At the ML-r²SCAN+rVV10 shifted to the HSE06 gap level, Cd2BeAsBr3 [P-1] shows a photon energy hν at the 10 per micron onset of direct absorption of 3.53 eV.
According to ML-r²SCAN shifted to the HSE06 gap, Cs2BeO2 [C2/m] has a photon energy hν at the 10 per micron onset of direct absorption of 5.37 eV.